Note: every value here is a machine-learned estimate of the named method's result; none was calculated or measured. Some random noise has been added.

We consider an interface between Hf5Si3 and SiGe(110) containing one Ag atom in an interstitial position (remark: an idealized interface), for which the estimated r²SCAN best-site segregation energy is -1.6 eV.
Entry for the Cr interstitial at the buried interface of K-covered Si(111) (remark: an idealized interface): estimated r²SCAN segregation energy = -0.7 eV.
The entry for a Sb dopant on a Be site complexed with an interstitial H atom (Sb_Be–H_i) in bromellite (beryllium oxide) records the estimated HSE association energy (neutral defects, energy cost of separating the pair) as 0.7 eV.
The short answer is that the estimated HSE pair binding energy for neutral pair from neutral constituents (> 0 is attractive) for the complex formed by a phosphorus substitutional on carbon and an iron interstitial defect in 3C-carborundum is 1.2 eV.
